Estimates, from a fitted model

Columns: ML-estimated average atomic volume [Å³/atom]; ML-estimated highest phonon frequency [THz]; ML-estimated bulk modulus [GPa]; ML-estimated shear modulus G [GPa]
Sr2MgP2 26.8 9.53 47.4 29
rubidium bismuth chloride Rb3BiCl6 33.8 7.47 14.0 7.0
tin titanium fluoride SnTiF6 14.13 19.1 35.3 20
YbCuAs 18.82 6.50 79 42
V4GaSe4Ge4 17.71 10.2 91 51
BeH4I4P2 24.9 67.8 10.0 5.8
potassium barium iron fluoride KBa2FeF6 16.75 13.1 58 26
AlTi2NaP2O11 11.87 35.8 103 58
Zn2Be2Li2Si3O11 10.04 32.3 118 64
KCa3.92Sr0.08B3O9 12.56 38.9 81 38
monoclinic CrRb3IF8 (C2/c, monoclinic) 18.46 17.5 23.5 12
dysprosium zinc antimonide Dy9Zn5Sb5 24.7 5.55 67 42
cubic Al-Rh compound AlRh3 (Pm-3m, cubic) 13.70 8.82 220 90
hexagonal niobium magnesium carbide Nb2MgC (P63/mmc, hexagonal) 15.28 18.9 150 90
Eu2Ag9Te2P3S9 22.4 14.5 46.2 15
Cs2SnP2 36.9 11.3 17.5 9
tantalum iridium chloride TaIr2Cl5 22.5 12.8 26.9 14
Li0.26Zn0.8C1.2Al0.74N3 12.54 59.9 82 32
CsH2C3S 16.65 93.7 11.6 4.9
cesium iron iodide CsFeI3 38.9 5.96 13.4 6.2
Al3HoB4Se12 22.9 25.0 35.0 17
Yb2As3H3O9 12.83 50.3 56 28
H16PbC4Br4N2O1.88S0.12 12.44 98.8 13.3 6.0
Sr2ClF3 17.60 9.81 62 31